Machine-learning estimates, not calculations

estimated r²SCAN+rVV10 run on Pmn21 Cu2CdSiSe4(010)/Pmn21 Cu2HgSiSe4(010) interface finished: interfacial work of separation = 0.51 J/m2
estimated r²SCAN+rVV10 run on P-3m1 AgScSe2(0001)/P63/mmc InSe(0001) interface finished: interfacial work of separation = 0.56 J/m2
estimated r²SCAN+rVV10 run on Cmcm V2B3(010)/P42/mnm SnO2(110) interface (remark: this method failed a lab check: work of separation) finished: interfacial work of separation = 3.13 J/m2
estimated r²SCAN+rVV10 run on P63/mmc Zn(10-10) on P2/c LuTaO4(010) (remark: this method failed a lab check: work of separation) finished: interfacial work of separation = 0.39 J/m2
estimated r²SCAN+rVV10 run on Al(001) on Si2N2O(110) (sinoite structure) (remark: this method failed its lab check) finished: interfacial work of separation = 1.58 J/m2
estimated r²SCAN+rVV10 run on Fd-3m ZnRh2O4(110)/Pm-3m CsBr(110) interface finished: interfacial work of separation = 1.12 J/m2
estimated r²SCAN+rVV10 run on Fd-3m LaMg2(100) on Pm-3m TmIn3(100) finished: interfacial work of separation = 2.13 J/m2
estimated r²SCAN+rVV10 run on Pm-3m BaZrO3(110)/Pn-3m Cu2O(110) interface finished: interfacial work of separation = 1.65 J/m2
estimated r²SCAN+rVV10 run on Fm-3m Rh2P(100)/Fm-3m ZrO2(110) interface (remark: this method failed a lab check: work of separation) finished: interfacial work of separation = 1.88 J/m2
estimated r²SCAN+rVV10 run on C2/m GaTe(20-1)/P-3m1 La2O2Se(01-11) interface finished: interfacial work of separation = 0.32 J/m2
estimated r²SCAN+rVV10 run on Fd-3m Ge(111)/I4/mmm Th2N2Te(101) interface finished: interfacial work of separation = 1.16 J/m2
estimated r²SCAN+rVV10 run on Pt(111) on W5Si3(101) (W5Si3 structure) (remark: this method has passed no lab check, and failed one on pairs that react) finished: interfacial work of separation = 4.77 J/m2